Estimated by a model fitted to DFT

We ran ML-estimated r²SCAN+rVV10 on the cubic LaTe(100)/orthorhombic P(010) interface (remark: this method failed a lab check: work of separation) and found that its work per unit area to separate the interface into two free surfaces is 1.1 J/m^2. We ran ML-estimated r²SCAN+rVV10 on the orthorhombic WP₂(021)/hexagonal Ru₇B₃(10-10) interface and found that its work per unit area to separate the interface into two free surfaces is 4.25 J/m^2. We ran ML-estimated r²SCAN+rVV10 on Pm-3m VTc(100) on R-3m TlSbTe2(11-20) (remark: this method failed a lab check: work of separation) and found that its work per unit area to separate the interface into two free surfaces is 2.55 J/m^2. We ran ML-estimated r²SCAN+rVV10 on the orthorhombic ZrTe₅(010)/orthorhombic Ga(001) interface and found that its work per unit area to separate the interface into two free surfaces is 0.39 J/m^2. We ran ML-estimated r²SCAN+rVV10 on the tetragonal TiAl(001)/tetragonal HgCdTe₂(001) [zincblende (100)] interface (remark: this method failed a lab check: work of separation) and found that its work per unit area to separate the interface into two free surfaces is 2.8 J/m^2. When the orthorhombic LaRhO₃(100)/cubic ZnSe(110) interface is calculated with ML-estimated r²SCAN+rVV10, the work per unit area to separate the interface into two free surfaces is 1.45 J/m^2. When the trigonal Ti₃O(0001)/monoclinic ZrS₃(001) interface is calculated with ML-estimated r²SCAN+rVV10 (remark: this method failed a lab check: work of separation), the work per unit area to separate the interface into two free surfaces is 4.36 J/m^2. We ran ML-estimated r²SCAN+rVV10 on the tetragonal FeNi(100)/tetragonal AgAlSe₂(103) interface (remark: this method failed a lab check: work of separation) and found that its work per unit area to separate the interface into two free surfaces is 1.98 J/m^2. We ran ML-estimated r²SCAN+rVV10 on the hexagonal Hf(10-11)/tetragonal ZnSnP₂(100) interface (remark: this method failed a lab check: work of separation) and found that its work per unit area to separate the interface into two free surfaces is 2.88 J/m^2. We ran ML-estimated r²SCAN+rVV10 on the hexagonal Cr₂AlC(10-10)/cubic Pd₃Sn(110) interface and found that its work per unit area to separate the interface into two free surfaces is 2.6 J/m^2. We ran ML-estimated r²SCAN+rVV10 on the cubic YZn(100)/cubic SrF₂(111) interface (remark: this method failed a lab check: work of separation) and found that its work per unit area to separate the interface into two free surfaces is 0.84 J/m^2. When the GaSe(0001) (P6₃/mmc)/orthorhombic Y₃TaO₇(110) interface is calculated with ML-estimated r²SCAN+rVV10, the work per unit area to separate the interface into two free surfaces is 0.45 J/m^2. When the orthorhombic Ti₉Se₂(010)/tetragonal SrGa₄(103) interface is calculated with ML-estimated r²SCAN+rVV10, the work per unit area to separate the interface into two free surfaces is 1.55 J/m^2. When HfC(001) covered by CoAl(110) is calculated with ML-estimated r²SCAN+rVV10 (remark: this method has passed no lab check, and failed one on pairs that react), the reversible work per unit area to separate the interface into two free surfaces is 2.67 J/m^2. We ran ML-estimated r²SCAN+rVV10 on Fm-3m GeTe(111) on R-3m GeSb2Te4(0001) and found that its work per unit area to separate the interface into two free surfaces is 0.49 J/m^2. We ran ML-estimated r²SCAN+rVV10 on the cubic Cu₃NbS₄(100)/orthorhombic Bi₂GeO₅(100) interface and found that its work per unit area to separate the interface into two free surfaces is 0.63 J/m^2.